Q: What does ML-r2SCAN+rVV10 give for amorphous (SrO)₀.₇₅(ZrO₂)₀.₂₅ (remark: a learned potential made the glass)?
A: The formation energy is -3.23 eV/atom.

Task: estimate the ML-r2SCAN+rVV10 result for amorphous Si₇Te₈₆Se₇ (at.%) (remark: a learned potential made the glass).
Answer: formation energy 0.08 eV/atom

Q: What does ML-r2SCAN+rVV10 give for amorphous (ZnO)₀.₆₇₇(GeO₂)₀.₁₇₄(MgO)₀.₁₂₃(Ga₂O₃)₀.₀₂₆ (remark: a learned potential made the glass)?
A: The formation energy is -1.78 eV/atom.

Q: What does ML-r2SCAN+rVV10 give for amorphous La87Sr13 oxide (remark: a learned potential made the glass)?
A: The formation energy is -3.56 eV/atom.

Q: What does ML-r2SCAN+rVV10 give for amorphous LaO₁.₃₃N₀.₁₂ (remark: a learned potential made the glass)?
A: The formation energy is -3.42 eV/atom.

Task: estimate the ML-r²SCAN result for amorphous Fe₇₄Ge₇B₁₉ (at.%) (remark: a learned potential made the glass).
Answer: formation energy 0.03 eV/atom

Task: estimate the ML-r2SCAN+rVV10 result for amorphous (HfO₂)₀.₅₁(TiO₂)₀.₄₄₈(Lu₂O₃)₀.₀₄₂ (remark: a learned potential made the glass).
Answer: formation energy -3.57 eV/atom

Task: estimate the ML-r2SCAN+rVV10 result for amorphous (MgO)₀.₆₅₁(In₂O₃)₀.₁₈₃(GeO₂)₀.₁₆₆ (remark: a learned potential made the glass).
Answer: formation energy -2.31 eV/atom

Q: What does ML-r2SCAN+rVV10 give for amorphous C₉₇H₃ (mass density 2.896 g cm⁻³) (remark: a learned potential made the glass)?
A: The formation energy is 0.57 eV/atom.

Q: What does ML-r2SCAN+rVV10 give for amorphous Al₀.₅Te₀.₃₅Ba₀.₁₅O₀.₉₄N₀.₄₄ (remark: a learned potential made the glass)?
A: The formation energy is -2.00 eV/atom.

Q: What does ML-r2SCAN+rVV10 give for amorphous (La₂O₃)₀.₄₁₆(TiO₂)₀.₄(Ta₂O₅)₀.₁₈₄ (remark: a learned potential made the glass)?
A: The formation energy is -3.55 eV/atom.

Q: What does ML-r2SCAN+rVV10 give for amorphous (SnO₂)₀.₇₁(B₂O₃)₀.₂₀₆(Ga₂O₃)₀.₀₈₄ (remark: a learned potential made the glass)?
A: The formation energy is -1.96 eV/atom.

Q: What does ML-r2SCAN+rVV10 give for amorphous (La₂O₃)₀.₄₁₁(HfO₂)₀.₃₇₂(In₂O₃)₀.₁₄(SiO₂)₀.₀₇₈ (remark: a learned potential made the glass)?
A: The formation energy is -3.39 eV/atom.

Q: What does ML-r2SCAN+rVV10 give for amorphous Si₀.₆₁Zr₀.₂₃Hf₀.₁₆O₁.₃₆N₀.₄₃ (remark: a learned potential made the glass)?
A: The formation energy is -2.70 eV/atom.

Q: What does ML-r2SCAN+rVV10 give for amorphous Ge26As10Se43Ba21 (remark: a learned potential made the glass)?
A: The formation energy is -0.72 eV/atom.

Task: estimate the ML-r2SCAN+rVV10 result for amorphous Si₀.₈₉W₀.₁₁O₀.₄₅N₁.₁₁ (remark: a learned potential made the glass).
Answer: formation energy -1.48 eV/atom

Q: What does ML-r2SCAN+rVV10 give for amorphous N60Si40 oxide (remark: a learned potential made the glass)?
A: The formation energy is -1.84 eV/atom.

Q: What does ML-r2SCAN+rVV10 give for amorphous GeO₂–SiO₂ (90 mol% GeO₂, 10 mol% SiO₂) (remark: a learned potential made the glass)?
A: The formation energy is -1.84 eV/atom.

Task: estimate the ML-r2SCAN+rVV10 result for amorphous B51Si49 oxynitride with 23% N (remark: a learned potential made the glass).
Answer: formation energy -2.27 eV/atom

Task: estimate the ML-r2SCAN+rVV10 result for amorphous (Y₂O₃)₀.₅₅(Ta₂O₅)₀.₄₅ (remark: a learned potential made the glass).
Answer: formation energy -3.51 eV/atom

Q: What does ML-r2SCAN+rVV10 give for amorphous (SnO₂)₀.₆₄₇(Al₂O₃)₀.₁₇₆(SiO₂)₀.₁₇₆ (remark: a learned potential made the glass)?
A: The formation energy is -2.29 eV/atom.

Q: What does ML-r2SCAN+rVV10 give for amorphous (ZnO)₀.₇₈₉(In₂O₃)₀.₀₈₁(WO₃)₀.₁₃ (remark: a learned potential made the glass)?
A: The formation energy is -1.73 eV/atom.

Task: estimate the ML-r2SCAN+rVV10 result for amorphous Ga₂₇Si₄As₃₄Se₃₅ (at.%) (remark: a learned potential made the glass).
Answer: formation energy -0.31 eV/atom

Task: estimate the ML-r2SCAN+rVV10 result for amorphous Ge₁₅As₄₇Se₃₈ (at.%) (remark: a learned potential made the glass).
Answer: formation energy -0.02 eV/atom

Task: estimate the ML-r2SCAN+rVV10 result for amorphous TiO₂–HfO₂ (64 mol% TiO₂, 36 mol% HfO₂) (remark: a learned potential made the glass).
Answer: formation energy -3.46 eV/atom

Q: What does ML-r2SCAN+rVV10 give for amorphous (HfO₂)₀.₄(ZrO₂)₀.₃₈₈(Bi₂O₃)₀.₁₃₉(Nb₂O₅)₀.₀₇₃ (remark: a learned potential made the glass)?
A: The formation energy is -3.12 eV/atom.

Task: estimate the ML-r2SCAN+rVV10 result for amorphous Zr52Ba27Nb21 oxynitride with 21% N (remark: a learned potential made the glass).
Answer: formation energy -3.01 eV/atom

Task: estimate the ML-r2SCAN+rVV10 result for amorphous Ge₁₉Te₄₁Se₄₀ (at.%) (remark: a learned potential made the glass).
Answer: formation energy -0.04 eV/atom

Q: What does ML-r2SCAN+rVV10 give for amorphous (SiO₂)₀.₆₈₅(ZrO₂)₀.₂₂₈(B₂O₃)₀.₀₈₇ (remark: a learned potential made the glass)?
A: The formation energy is -3.02 eV/atom.

Q: What does ML-r2SCAN+rVV10 give for amorphous SnO₂–ZnO–HfO₂ (76 mol% SnO₂, 15 mol% ZnO, 9 mol% HfO₂) (remark: a learned potential made the glass)?
A: The formation energy is -1.91 eV/atom.

Q: What does ML-r2SCAN+rVV10 give for amorphous C₉₇F₃ (at.%, mass density 2.724 g cm⁻³) (remark: a learned potential made the glass)?
A: The formation energy is 0.54 eV/atom.

Q: What does ML-r2SCAN+rVV10 give for amorphous Ta₂O₅–Al₂O₃ (90 mol% Ta₂O₅, 10 mol% Al₂O₃) (remark: a learned potential made the glass)?
A: The formation energy is -3.04 eV/atom.